Machine-learning estimates, not calculations

MgAu(110) [Pm-3m] with a FePt(001) [P4/mmm] overlayer was studied in ML-estimated r2SCAN+rVV10, where its W_sep equals 3.4 J m⁻².
Within ML-estimated r2SCAN+rVV10, Pm-3n Nb3Au(100) on Pm-3m AuZn(100) is found to have a W_sep of 3.5 J m⁻².